Estimated by a model fitted to DFT

| formula | symmetry | case | functional | remark | result |
|---|---|---|---|---|---|
| baddeleyite (ZrO₂) | - | In_{Zr}–Mo_{Zr} complex | ML-DFT-HSE06 | shallow levels aren't counted | transition level above valence band (-1/-2) 4.7 eV |
| Si2N2O | Cmc21 | Nb on Si's site next to a vacancy of N | estimated DFT-HSE06 | shallow levels aren't counted | transition level above valence band (0/-1) 3.97 eV |
| alpha-quartz SiO₂ | P3₂21, trigonal | Li_{Si}–S_{O} complex | surrogate DFT-HSE06 | shallow levels aren't counted | transition level above valence band (-1/-3) 5.47 eV |
| HfO₂ | Pca2₁, orthorhombic | Li_{Hf}–Te_{O} complex | ML-estimated DFT-HSE06 | shallow levels aren't counted | transition level above valence band (+1/-1) 2.44 eV |
| Si-I | - | pair made of O in an interstitial position and vanadium in an interstitial position | ML-DFT-HSE06 | shallow levels aren't counted | transition level above valence band (+1/0) 1.1 eV |
| corundum (Al₂O₃) | - | B_{Al}–Cl_{O} complex | surrogate DFT-HSE06 | shallow levels aren't counted | transition level above valence band (+2/+1) 0.41 eV |
| 2H-WSe₂ | - | Si_{W}–Zr_{W} complex | estimated DFT-HSE06 | shallow levels aren't counted | transition level above valence band (-1/-2) 0.61 eV |
| wurtzite GaN | P63mc | F on N's site next to Y on Ga's site | ML-DFT-HSE06 | shallow levels aren't counted | transition level above valence band (+2/0) 2.54 eV |
| zinc-blende AlAs | F4̄3m, cubic | Ag_{Al}–Cᵢ complex | estimated DFT-HSE06 | shallow levels aren't counted | transition level above valence band (-1/-2) 1.37 eV |
| bixbyite In₂O₃ | - | Cd_{In}–In_{O} complex | ML-predicted DFT-HSE06 | shallow levels aren't counted | transition level above valence band (+5/+4) 0.09 eV |
| HfSiO₄ | I4₁/amd, tetragonal | P_{Si}–Zn_{Si} complex | estimated DFT-HSE06 | shallow levels aren't counted | transition level above valence band (0/-1) 1.41 eV |
| ZB GaAs | - | Sb_{Ga}–Sb_{Ga} complex | ML-predicted DFT-HSE06 | shallow levels aren't counted | transition level above valence band (+3/+2) 1.12 eV |
| β-Ga2O3 | C2/m | S on O's site next to Y on Ga's site | surrogate DFT-HSE06 | shallow levels aren't counted | transition level above valence band (+4/+2) 1.23 eV |
| cuprite (Cu₂O) | - | Hf_{Cu}–Si_{Cu} complex | ML-DFT-HSE06 | shallow levels aren't counted | transition level above valence band (+1/0) 1.15 eV |
| w-AlN | - | Ca_{Al}–P_{Al} complex | surrogate DFT-HSE06 | shallow levels aren't counted | transition level above valence band (+2/+1) 0.26 eV |
| 4H-SiC | P6₃mc, hexagonal | Al_{Si}–Ge_{C} complex | ML-predicted DFT-HSE06 | shallow levels aren't counted | transition level above valence band (+1/0) 0.34 eV |
| cubic Y₂O₃ | Ia3̄, cubic | V_{O}–Feᵢ complex | estimated DFT-HSE06 | shallow levels aren't counted | transition level above valence band (+2/+1) 3.43 eV |
| cassiterite (SnO₂) | - | Ni_{Sn}–Kᵢ complex | estimated DFT-HSE06 | shallow levels aren't counted | transition level above valence band (0/-1) 1.4 eV |
| anatase TiO₂ | - | Br_{O}–F_{O} complex | estimated DFT-HSE06 | shallow levels aren't counted | transition level above valence band (+4/+2) 0.93 eV |
| HfZrO₄ | Pc, monoclinic | B_{Hf}–Si_{Hf} complex, ordered alloy | estimated DFT-HSE06 | shallow levels aren't counted | transition level above valence band (+1/0) 1.02 eV |
| zinc-blende InP | F4̄3m, cubic | B_{In}–V_{In} complex | ML-estimated DFT-HSE06 | shallow levels aren't counted | transition level above valence band (+1/0) 0.22 eV |
| InGaZnO4 | P2/m | Si on Ga's site next to a vacancy of Ga, an ordered alloy | ML-DFT-HSE06 | shallow levels aren't counted | transition level above valence band (+1/-2) 1.38 eV |
| hexagonal La₂O₃ | P3̄m1, trigonal | Ca_{La}–Mnᵢ complex | estimated DFT-HSE06 | shallow levels aren't counted | transition level above valence band (+3/+2) 1.65 eV |
| wurtzite ZnO | P6₃mc, hexagonal | Si_{Zn}–Niᵢ complex | ML-DFT-HSE06 | shallow levels aren't counted | transition level above valence band (+3/+2) 1.16 eV |